LiZn2VTe4 (I-42m) by ML-r²SCAN and r²SCAN+rVV10 => clamped-ion dielectric permittivity ε(∞) 8.1
I4/mmm In(001) on Fm-3m Au(100) by ML-r²SCAN+rVV10 (remark: this method failed a lab check) => separation work 2.05 J m-2
Ni3As (P-4m2) by ML-DFT (r2SCAN) => modulus of rigidity 55 GPa
Si0.6875Ge0.28125Sn0.03125/ZnSe heterojunction, (110) orientation, at the in-plane lattice constant of GaAs by ML-HSE06 + spin-orbit coupling (remark: this method failed a lab check) => CBO (ZnSe relative to Si0.6875Ge0.28125Sn0.03125) 0.19 eV
Ba9V8Cd3F42(211) surface (Pm-3m) by ML-r²SCAN+U => surface energy σ 0.61 J m-2
ZnTiN2 (P4/nmm), point defect N_Zn by ML-DD-RSH-CAM (remark: further charges may be stable) => acceptor ionization energy (0/-) 1.18 eV
Cu2HfTe3 (C2/m), point defect F_Te by ML-hybrid DFT (HSE06) (remark: further charges may be stable) => acceptor ionization energy (0/-) 0.63 eV
amorphous As25Si20W17Te38 by ML-r²SCAN+rVV10 (remark: a learned potential made the glass) => tensile modulus 34.2 GPa
Zr3GeN (Cmcm) by ML-DFT (r2SCAN) => bulk resistivity at room temperature 35.2 μΩ-cm
Si8C7ONH(21-32) surface (P3m1) by ML-DFT (r2SCAN) => IP 5.24 eV
LaBi5Sb2S12 (P21/m) by ML-hybrid DFT (HSE06) => clamped-ion dielectric permittivity ε(∞) 10.0
Ge5Te6Cl8 (P-3) by ML-hybrid DFT (HSE06) => predicted bandgap 1.57 eV
amorphous Al oxynitride with 5% N by ML-DFT (r2SCAN) (remark: a learned potential made the glass) => DC dielectric constant 8.6
Ho3Au3Sb4 (I-43d) by ML-r²SCAN and r²SCAN+rVV10 => ε(0) 30.4
NdNbO4 (C2/c), (11-1) surface, from the bulk band edges by ML-DFT (r2SCAN) (remark: 4f levels left out) => IP 5.56 eV
Fm-3m K2Se (111) on a Pm-3m KMnF3 (100) substrate by ML-r²SCAN+rVV10 with HSE06 band edges => VBO (K2Se relative to KMnF3) 1.26 eV